Rough figures, taken from calculations and perturbed at random

At the approximate hybrid DFT (HSE06) level, the (S_O + F_O) complex in β-gallia (remark: the host may rearrange around F_O–S_O(+5); F_O–S_O(+5) may not be converged; S_O(+4) may not be converged; the host may rearrange around S_O(+4)) shows a complex binding energy for (F_O–S_O) (q = +5) from F_O (q = +1) + S_O (q = +4) (isolated defects minus complex) of -0.67 eV.
According to approximate hybrid DFT (HSE06), the (F_i + Si_Hf) complex in monoclinic hafnium dioxide (P2_1/c) (remark: Si_Hf–F_i can rearrange into a lower defect; F_i can rearrange into a lower defect) has a complex binding energy for (Si_Hf–F_i) (q = -1) from Si_Hf (q = 0) + F_i (q = -1) (isolated defects minus complex) of 1.22 eV.
At the approximate hybrid DFT (HSE06) level, Al on Hf's site next to Si on Hf's site in HfZrO4 (Pc) (an ordered alloy) (remark: the host may rearrange around Al_Hf–Si_Hf(+1)) shows a complex binding energy for (Al_Hf–Si_Hf) (q = +1) from Al_Hf (q = 0) + Si_Hf (q = +1) (isolated defects minus complex) of 0.47 eV.
According to approximate hybrid DFT (HSE06), the (Cu_i + C_O) complex in α-aluminium oxide (remark: C_O–Cu_i(+5) can rearrange into a lower defect; C_O–Cu_i(+5) may not be converged; the host may rearrange around C_O–Cu_i(+5); a level of C_O–Cu_i may be missing) has a complex binding energy for (C_O–Cu_i) (q = +5) from C_O (q = +3) + Cu_i (q = +2) (isolated defects minus complex) of -0.68 eV.
At the approximate hybrid DFT (HSE06) level, the (Co_i + Ga_Si) complex in elemental silicon shows a complex binding energy for neutral defects (isolated defects minus complex) of 1.94 eV.
At the approximate hybrid DFT (HSE06) level, the (Va_O + Sn_In) complex in indium gallium zinc oxide (P2/m) (long-range-ordered alloy) shows a complex binding energy for neutral defects (isolated defects minus complex) of -0.47 eV.
At the approximate hybrid DFT (HSE06) level, the (In_Ga + As_N) complex in gallium(III) nitride shows a complex binding energy for (As_N–In_Ga) (q = 0) from As_N (q = 0) + In_Ga (q = 0) (isolated defects minus complex) of 0.09 eV.
According to approximate hybrid DFT (HSE06), the (Mg_Ga + Mg_Ga) complex in gallium(III) phosphide has a complex binding energy for neutral defects (isolated defects minus complex) of 0.33 eV.
At the approximate hybrid DFT (HSE06) level, the (Va_Zn + Li_Zn) complex in zinc(II) oxide (remark: Li_Zn probably holds its hole too weakly here) shows a complex binding energy for (Li_Zn–Va_Zn) (q = -1) from Li_Zn (q = -1) + Va_Zn (q = 0) (isolated defects minus complex) of 0.57 eV.
According to approximate hybrid DFT (HSE06), the (Sc_Al + O_N) complex in aluminium nitride has a complex binding energy for (O_N–Sc_Al) (q = -1) from O_N (q = -1) + Sc_Al (q = 0) (isolated defects minus complex) of 0.7 eV.
At the approximate DFT (r2SCAN) level, Sb_i migration in magnesia (q = -1) shows a 3D migration barrier of 0.66 eV.
At the approximate hybrid DFT (HSE06) level, the (Mg_Si + B_Si) complex in beta-trisilicon tetranitride (P6_3/m) shows a complex binding energy for (B_Si–Mg_Si) (q = -3) from B_Si (q = -1) + Mg_Si (q = -2) (isolated defects minus complex) of -1.32 eV.
At the approximate DFT (r2SCAN) level, N_i migration in wurtzite beryllia (P6_3mc) (q = -3) shows a 3D migration barrier of 3.11 eV.
At the approximate hybrid DFT (HSE06) level, O on N's site next to a vacancy of N in BN (F-43m) (remark: O_N–v_N can rearrange into a lower defect) shows an ε(0/2+) − Ev of 2.89 eV.
According to approximate hybrid DFT (HSE06), the (N_O + N_O) complex in tetragonal germanium oxide has a complex binding energy for (N_O–N_O) (q = 0) from N_O (q = 0) + N_O (q = 0) (isolated defects minus complex) of 0.2 eV.
According to approximate hybrid DFT (HSE06), the (Si_In + C_O) complex in bixbyite indium sesquioxide (Ia-3) (remark: C_O–Si_In(+5) has rearranged away from the named sites; C_O–Si_In(+5) may not be converged; C_O–Si_In(+4) has rearranged away from the named sites) has an ε(4+/5+) − Ev of 1.61 eV.
According to approximate hybrid DFT (HSE06), the (Va_O + N_O) complex in cubic yttrium(III) oxide has a complex binding energy for neutral defects (isolated defects minus complex) of 1.64 eV.
According to approximate hybrid DFT (HSE06), the (Va_O + Ga_Sn) complex in rutile stannic oxide has an ε(+/2+) − Ev of 0.14 eV.
At the approximate hybrid DFT (HSE06) level, the (Sc_Zr + La_Zr) complex in monoclinic zirconium oxide (P2_1/c) (remark: the host may rearrange around La_Zr–Sc_Zr(0)) shows an Ec − ε(2-/0) of 3.62 eV.
According to approximate hybrid DFT (HSE06), Mg_i migration in zinc-blende ZnS (F-43m) (q = +2) has a 3D migration barrier of 0.99 eV.
According to approximate hybrid DFT (HSE06), the (Mg_Cu + Cl_O) complex in dicopper oxide (Pn-3m) (remark: Cl_O–Mg_Cu can rearrange into a lower defect) has an ε(+/2+) − Ev of 1.18 eV.
At the approximate hybrid DFT (HSE06) level, the (Te_As + Cu_Ga) complex in gallium(III) arsenide shows a complex binding energy for Fermi level at the conduction band minimum (isolated defects minus complex) of 1.15 eV.
At the approximate DFT (r2SCAN) level, Si-vacancy-assisted migration of Si-site Ge in 3C-carborundum (F-43m) (q = -1, unpaired electrons: 3) (remark: If the spin changes on the way, to 1 unpaired electrons, the barrier in r2SCAN could be as low as 3.52 eV; If the spin changes on the way, to 1 unpaired electrons, the barrier in HSE06 could be as low as 3.47 eV) shows a 3D migration barrier of 4.54 eV.
At the approximate hybrid DFT (HSE06) level, the (Y_Ti + F_O) complex in anatase (titania) shows a complex binding energy for neutral defects (isolated defects minus complex) of 2.98 eV.